Estimates, from a fitted model

Columns: ML-estimated band gap [electron volts]; ML-estimated Young's modulus [GPa]; ML-estimated Debye temperature Θ_D [kelvin]; ML-estimated ion-clamped dielectric constant; ML-estimated rigidity modulus [GPa]
K2Hg3Se4 = 1.86 29.6 137 6.2 11
cubic HgS0.98Se0.02 (F-43m) = 0.76 40.3 158 9.0 15
Tl2Co4As4O15 = 2.78 76 323 3.55 31
SbMo6Cl15 = 2.02 30.6 190 4.57 12
SrAs2O6 = 5.09 157 492 3.18 61
BiCuSe3Br (P212121) = 0.76 33.0 161 10.0 13
ScSrAgS3 = 2.31 85 294 6.5 34
K4PbSe3 = 1.91 21.4 158 4.21 8
Cu2Zn0.64Cd0.36SnS4 = 1.42 73 292 7.4 27
MgAg0.9Cu0.1Sb = 0.49 62 224 19.1 23
K3Sb2I9 = 2.00 15.8 119 5.5 6.3
Sc0.02Co0.98C2S2N2 = 3.12 32.1 257 4.51 13
Rb2Ba3(P2S7)2 (P212121) = 3.56 29.8 207 4.25 12
Nd2S1.8Te1.2 = 1.92 71 230 8.0 28
CsLaSiS4 = 4.03 34.1 208 4.58 14
Ge0.21SeSn0.79 = 0.90 41.4 190 15.8 17